Rough figures, taken from calculations and perturbed at random

monoclinic HfO2 (space group P21/c, monoclinic), N–Ca complex (N_O–Ca_Hf)
functional: approximate HSE06
(3+/2+) CTL above the VBM: 0.64 eV

alpha-Al2O3 (space group R-3c), C on Al's site next to C on O's site
functional: approximate HSE06
remark: the host may rearrange around C_Al–C_O(+7); C_Al–C_O(+7) may not be converged; C_Al–C_O(+5) may not be converged; the host may rearrange around C_Al–C_O(+5); a level of C_Al–C_O may be missing
(7+/5+) CTL above the VBM: -0.01 eV

Si (space group Fd-3m), Sn migration by the vacancy mechanism, diamond-cubic, on Si's site, paired with a vacancy of Si, charge -1, unpaired electrons: 1
functional: approximate r²SCAN
migration barrier for 3D diffusion: 1.88 eV

β-Ga2O3 (space group C2/m), S on O's site next to S on O's site
functional: approximate HSE06
remark: S_O–S_O(+4) may not be converged; the host may rearrange around S_O–S_O(+4)
pairing energy (> 0 is attractive) for S_O (q = +2) + S_O (q = +2) ⇌ (S_O–S_O) (q = +4): -0.81 eV

alpha-quartz SiO2 (space group P3221, trigonal), Ge–Al complex (Ge_Si–Al_Si)
functional: approximate HSE06
(0/1-) CTL above the VBM: 1.28 eV

HfZrO4 (space group Pc), Zn migration by the interstitial mechanism, ordered ferroelectric, charge 0
functional: approximate r²SCAN
migration barrier height along [1 0 0]: 1.46 eV

4H-SiC (space group P63mc, hexagonal), vacancy–Ga complex (v_Si–Ga_Si)
functional: approximate HSE06
remark: Ga_Si–v_Si(-1) can rearrange into a lower defect; Ga_Si–v_Si can rearrange into a lower defect; v_Si can rearrange into a lower defect
pairing energy (> 0 is attractive) for Ga_Si (q = -1) + v_Si (q = 0) ⇌ (Ga_Si–v_Si) (q = -1): -0.26 eV

InGaZnO4 (space group P2/m, monoclinic), vacancy–Hf complex (v_In–Hf_In), atomically ordered alloy
functional: approximate HSE06
remark: Hf_In–v_In can rearrange into a lower defect
pairing energy (> 0 is attractive) for EF = Ev + Eg/2: 1.68 eV

zinc-blende BN (space group F-43m, cubic), Mn_i diffusion, neutral, unpaired electrons: 1
functional: approximate HSE06
remark: If the spin changes on the way, to 3 unpaired electrons, the barrier in r2SCAN could be as low as 1.60 eV; If the spin changes on the way, to 3 unpaired electrons, the barrier in HSE06 could be as low as 1.38 eV
migration barrier for 3D diffusion: 1.99 eV

baddeleyite (ZrO2), Sr–Ge complex (Sr_Zr–Ge_Zr)
functional: approximate HSE06
pairing energy (> 0 is attractive) for Ge_Zr (q = -2) + Sr_Zr (q = -2) ⇌ (Ge_Zr–Sr_Zr) (q = -4): -0.31 eV

wurtzite GaN (space group P63mc), B on Ga's site next to interstitial F
functional: approximate HSE06
remark: B_Ga–F_i(+1) can rearrange into a lower defect; B_Ga–F_i can rearrange into a lower defect; the host may rearrange around B_Ga–F_i(+1); F_i can rearrange into a lower defect
pairing energy (> 0 is attractive) for B_Ga (q = 0) + F_i (q = +1) ⇌ (B_Ga–F_i) (q = +1): 1.07 eV